ML-r2SCAN predicts that Cu2TiO4 (space group P4_322) has an average linear thermal expansion coefficient at room temperature of 8.1 ppm/°C.